Estimates from a network trained on simulations for materials that may not exist (not calculations).

Calculations on I-4 Cu2ZnGeTe4(001) on F-43m InP(100), fit 2 with ML-r2SCAN+rVV10 with HSE06 band edges yield a valence offset (film less substrate) of 0.51 eV. With ML-r2SCAN, we obtain for Ga2O9P2Rb2 (P63/m) an electronic permittivity of 2.68. With ML-r2SCAN, we obtain for TiB on diamond(110) an interface energy of 3.55 J/m². With ML-r2SCAN, we obtain for EuN5Pr4 (R-3m) (remark: 4f levels left out) a predicted band gap of 0.00 eV.